Estimates, from a fitted model

Columns: ML-estimated hardness H [GPa]; ML-estimated melting point [K]; ML-estimated thermal conductivity [W/(cm K)]
Ge2 O7 Pr2: 7.2, 1709, 0.0216
Ru2 Si1: 9.4, 2018, 0.137
Zr<sub>0.2</sub>Al<sub>0.8</sub>Ru: 5.9, 2209, 0.406
Ni2 S3 Tl1: 1.82, 1049, 0.0377
Co1 F2 Ge2 H8 O4 S2: 1.86, 556, 0.0130
TiAg4: 1.69, 1168, 0.296
Pd<sub>0.8</sub>Mg<sub>0.2</sub>: 2.11, 1609, 0.56
Zn3SnC2: 3.83, 1012, 0.153